Predictions of a model fitted to DFT for real and hypothetical materials.

* BiAl0.75Sc0.25O3–AgSbO3 heterointerface, coherently strained to (001)-oriented LaSc0.75In0.25O3: an ML model of a dielectric-dependent hybrid+SOC (remark: this method failed a lab check) E_v(BiAl0.75Sc0.25O3) - E_v(AgSbO3) -0.07 eV
* KNbO3–KTa0.5Nb0.5O3 heterointerface, coherently strained to (001)-oriented PbHf0.75Ti0.25O3: an ML model of a dielectric-dependent hybrid+SOC (remark: this method failed a lab check) E_v(KNbO3) - E_v(KTa0.5Nb0.5O3) 0.13 eV